Predictions of a model fitted to DFT (not calculations).

tetragonal Bi2ZnBa (No. 139)
functional: ML-r²SCAN+rVV10
density of states at the Fermi level: 0.16 per eV per atom

hexagonal Ge7V3N12 (No. 193)
functional: ML-r²SCAN
Young's modulus of elasticity: 176 GPa

monoclinic Ba2GeS2Se2 (No. 11)
functional: ML-HSE
estimated SOC-corrected band gap: 2.9 eV

monoclinic ScY2La3Te6 (No. 12)
functional: ML-r²SCAN+rVV10
ΔHf (incl. SOC): -1.6 eV atom⁻¹

rhombohedral ZnCu3Y2 (No. 166)
functional: ML-r²SCAN
spectral reflectance R(λ) at 450 nm: 47 %

Ni3Si (P2221)
functional: ML-r²SCAN
Im ε_inter at ħω = 1 eV: 46

ScSiFe2 (P4/mmm)
functional: ML-r²SCAN
lowest plasmon energy: 18 eV

orthorhombic ordered SrSn2Se1.5S1.5 (No. 17)
functional: ML-r²SCAN+rVV10
ρ: 5.0 g/cm3

tetragonal ZnCo3Gd4 (No. 123)
functional: ML-r²SCAN
Im ε_inter at ħω = 2 eV: 16

tetragonal ScV9Mn2 (No. 123)
functional: ML-r²SCAN
atomization energy per atom: 4.4 eV atom⁻¹

rhombohedral InHgPSe (No. 160), at 300 K
functional: ML-r²SCAN+rVV10
lattice thermal conductivity: 1.8 W/m·K

orthorhombic Mn2SiSe4 (No. 29)
functional: ML-r²SCAN
highest e31,f under substrate clamping: 0.22 C m⁻²